Calculated results with some random noise added

We ran approximate HSE06 on B on C's site next to interstitial H in 4H-SiC (P63mc) and found that its binding energy of the 0 complex is 1.8 eV.